These calculated values have been blurred a little, so none is exact.

For tantalum at the zirconium position next to gallium at the zirconium position in m-ZrO<sub>2</sub> (remark: some electrons of Ga_Zr–Ta_Zr(-3) may be the host's own), the approximate HSE06 hybrid DFT metastable transition level below conduction band (-2/-3) is 0.1 eV.
Result for phosphorus on the indium site next to phosphorus on the indium site in zinc-blende InP, approximate HSE06 hybrid DFT level, metastable transition level below conduction band (+2/+1): about 0.05 eV.
For fluorine at the oxygen position next to fluorine at the oxygen position in sapphire (Al<sub>2</sub>O<sub>3</sub>), we find the approximate HSE06 hybrid DFT metastable transition level below conduction band (+1/0) to be 2.08 eV.
This section concerns boron at the magnesium position next to boron at the magnesium position in cubic MgO (Fm-3m), whose metastable transition level below conduction band (+1/0) in approximate HSE06 hybrid DFT is 3.77 eV.
Approximate HSE06 hybrid DFT metastable transition level below conduction band (0/-1) for Si on Sc's site next to Si on Sc's site in cubic Sc2O3 (Ia-3): about 0.0 eV.
Note on hydrogen at an interstitial site next to gallium at the aluminum position in sapphire (Al<sub>2</sub>O<sub>3</sub>): metastable transition level below conduction band (+1/0) with approximate HSE06 hybrid DFT is 1.8 eV.
Going by approximate HSE06 hybrid DFT, the metastable transition level below conduction band (0/-1) for C on O's site next to Si on Hf's site in HfO2 (Pca21) should be about 2.37 eV.
We consider W on Hf's site next to interstitial O in HfZrO4 (Pc, an ordered alloy), for which the approximate HSE06 hybrid DFT metastable transition level below conduction band (+1/0) is 4.5 eV.
When nitrogen at the oxygen position next to magnesium at the zinc position in monoclinic InGaZnO<sub>4</sub> (P2/m, chemically ordered alloy) is treated with approximate HSE06 hybrid DFT, the metastable transition level below conduction band (+1/0) is about 2.3 eV.
According to approximate HSE06 hybrid DFT, the metastable transition level below conduction band (0/-1) for hydrogen at an interstitial site next to germanium at the silicon position in alpha-quartz SiO<sub>2</sub> (P3<sub>2</sub>21) equals about 3.0 eV.
For C on O's site next to Mg on Ga's site in beta-Ga2O3 (C2/m) (remark: the host may rearrange around C_O–Mg_Ga(+3)), the metastable transition level below conduction band (+4/+3) expected from approximate HSE06 hybrid DFT is about 2.27 eV.
With approximate HSE06 hybrid DFT, the metastable transition level below conduction band (+3/+2) for Al on Zr's site next to N on O's site in HfZrO4 (Pc, an ordered alloy) is 3.47 eV.
When a missing gallium atom next to zinc at the gallium position in β-Ga<sub>2</sub>O<sub>3</sub> (remark: Zn_Ga–v_Ga(-3) may not be converged; Zn_Ga–v_Ga can rearrange into a lower defect) is treated with approximate HSE06 hybrid DFT, the metastable transition level below conduction band (-2/-3) is about 2.77 eV.
In the approximate HSE06 hybrid DFT description of Ge on In's site next to N on O's site in bixbyite In2O3 (Ia-3), the metastable transition level below conduction band (+2/+1) is 0.43 eV.
The approximate HSE06 hybrid DFT prediction for the metastable transition level below conduction band (0/-1) of fluorine at an interstitial site next to scandium at the zirconium position in m-ZrO<sub>2</sub> (remark: Sc_Zr–F_i(0) can rearrange into a lower defect; the host may rearrange around Sc_Zr–F_i(0); Sc_Zr–F_i can rearrange into a lower defect) is about 3.9 eV.
